# Properties predicted by machine learning for real and hypothetical materials (not first-principles results)

When PtTi4LaO12 (Cc) (at 300 K) is calculated with ML-r²SCAN, the constant-volume volumetric heat capacity ρc_v is 2.68 MJ/(m³ K).